Properties predicted by machine learning for materials that may not exist (not first-principles results):

monolayer BiOBr on Ni(111) by ML-r2SCAN+rVV10 with HSE06 band edges (remark: this method failed a lab check) -> electron barrier height -0.5 eV
Ru(10-10) contact to single-layer WSSe (Se side down) by ML-r2SCAN+rVV10 with HSE06 band edges (remark: this method failed a lab check) -> electron barrier height 1.0 eV
ZrSiS contact to single-layer PbI2 by ML-r2SCAN+rVV10 with HSE06 band edges (remark: this method failed a lab check) -> electron barrier height 0.6 eV
monolayer TiS3 on Os(0001) by ML-r2SCAN+rVV10 with HSE06 band edges (remark: this method failed a lab check) -> electron barrier height 0.1 eV
HfN(100) contact to single-layer BiOCl by ML-r2SCAN+rVV10 with HSE06 band edges (remark: this method failed a lab check) -> electron barrier height -0.8 eV
monolayer SnS on Zn(10-10) by ML-r2SCAN+rVV10 with HSE06 band edges (remark: this method failed a lab check) -> electron barrier height 0.9 eV
In(101) contact to single-layer h-BN by ML-r2SCAN+rVV10 with HSE06 band edges (remark: this method failed a lab check) -> electron barrier height 2.5 eV
monolayer MoSSe (Se side down) on NiTe2 by ML-r2SCAN+rVV10 with HSE06 band edges (remark: this method failed a lab check) -> electron barrier height 1.0 eV